Estimates for ideal, clean interfaces

{"formula": "trigonal SnSe₂ (0001) with a rhombohedral RbLaO₂ (0001) overlayer", "xc": "ML-estimated r2SCAN+rVV10", "ideal work of separation (W_sep) [J/m2]": 0.37}
{"formula": "orthorhombic Bi₂GeO₅ (110) with a tetragonal WO₃ (001) overlayer", "xc": "ML-estimated r2SCAN+rVV10", "ideal work of separation (W_sep) [J/m2]": 0.3}
{"formula": "MAX-phase Ti₂GaN (101̄1) with a cubic LuPd (110) overlayer", "xc": "ML-estimated r2SCAN+rVV10", "ideal work of separation (W_sep) [J/m2]": 2.37}
{"formula": "chalcopyrite CuInTe₂ (103) with a B2 PrMg (100) overlayer", "xc": "ML-estimated r2SCAN+rVV10", "remark": "this method failed a lab check: work of separation", "ideal work of separation (W_sep) [J/m2]": 2.08}
{"formula": "rhombohedral KLaO₂ (0001) with a hexagonal Mg (0001) overlayer", "xc": "ML-estimated r2SCAN+rVV10", "remark": "this method failed a lab check: work of separation", "ideal work of separation (W_sep) [J/m2]": 0.25}
{"formula": "trigonal Ni₂In₃ (011̄1) with a hexagonal PdTe (101̄0) overlayer", "xc": "ML-estimated r2SCAN+rVV10", "ideal work of separation (W_sep) [J/m2]": 1.43}
{"formula": "P63/mmc V2AlC(0001) on P-4m2 Ga2AsP(100) [zincblende (110)]", "xc": "ML-estimated r2SCAN+rVV10", "remark": "this method failed a lab check: work of separation", "ideal work of separation (W_sep) [J/m2]": 3.08}
{"formula": "Ce (111) deposited on Sc₂Si₂O₇ (110) (thortveitite type)", "xc": "ML-estimated r2SCAN+rVV10", "remark": "this method failed a lab check: a work of adhesion's change between two substrates", "separation work [J/m2]": 1.3}
{"formula": "monoclinic CuAl (101̄) with a cubic YZn (110) overlayer", "xc": "ML-estimated r2SCAN+rVV10", "ideal work of separation (W_sep) [J/m2]": 2.62}
{"formula": "monoclinic YTaO₄ (010) with an InSe (0001) (P6₃/mmc) overlayer", "xc": "ML-estimated r2SCAN+rVV10", "ideal work of separation (W_sep) [J/m2]": 0.32}
{"formula": "cubic Ge (111) with a P-AuBr (001) overlayer", "xc": "ML-estimated r2SCAN+rVV10", "ideal work of separation (W_sep) [J/m2]": 0.41}
{"formula": "Fm-3m Ag(111) on P-3m1 Ba3MgNb2O9(0001)", "xc": "ML-estimated r2SCAN+rVV10", "remark": "this method failed a lab check: work of separation", "ideal work of separation (W_sep) [J/m2]": 0.9}
{"formula": "cubic ScPt₃ (100) with an orthorhombic NiSi (011) overlayer", "xc": "ML-estimated r2SCAN+rVV10", "ideal work of separation (W_sep) [J/m2]": 4.1}
{"formula": "P63/mmc Mg(10-10) on 6H SiC(0001)B", "xc": "ML-estimated r2SCAN+rVV10", "remark": "this method failed a lab check: work of separation", "ideal work of separation (W_sep) [J/m2]": 3}
{"formula": "P-4m2 AlInP2(001) [zincblende (100)] on R-3m NaLuS2(10-14)", "xc": "ML-estimated r2SCAN+rVV10", "ideal work of separation (W_sep) [J/m2]": 0.92}
{"formula": "Ruddlesden-Popper Ca₃Ti₂O₇ (100) with a tetragonal SrMoO₄ (001) overlayer", "xc": "ML-estimated r2SCAN+rVV10", "ideal work of separation (W_sep) [J/m2]": 1.14}